Estimates for ideal, clean interfaces

crystal; method; remark; result
Gd2BiO2(001) [I4/mmm]/Nd2O2Se(01-11) [P-3m1] interface; ML-estimated r2SCAN+rVV10; this method failed a lab check: work of separation; work of interfacial separation 1.6 J/m^2
NiSb(0001) [P6_3/mmc]/Rh(100) [Fm-3m] interface; ML-estimated r2SCAN+rVV10; -; work of interfacial separation 4.2 J/m^2
BeSe(111)A [F-43m]/MgCl2(0001) [P-3m1] interface; ML-estimated r2SCAN+rVV10; -; work of interfacial separation 0.2 J/m^2
film of Re(0001) on CaTiO3(001); ML-estimated r2SCAN+rVV10; this method failed a lab check: a work of adhesion's change between two substrates; work of separation (WoS) 1.6 J/m^2
Pm-3m LaSn3(110) on I4/mcm Ta2Ni(101); ML-estimated r2SCAN+rVV10; -; work of interfacial separation 3.2 J/m^2
LaRu2(111) [Fd-3m]/SrZn2As2(0001) [P-3m1] interface; ML-estimated r2SCAN+rVV10; this method failed a lab check: work of separation; work of interfacial separation 1.8 J/m^2
Ti4O5(001) [I4/m]/HfC(100) [Fm-3m] interface; ML-estimated r2SCAN+rVV10; -; work of interfacial separation 2.3 J/m^2
Pd3B(110) [Pnma]/BaZrO3(100) [Pm-3m] interface; ML-estimated r2SCAN+rVV10; this method failed a lab check: work of separation; work of interfacial separation 1.3 J/m^2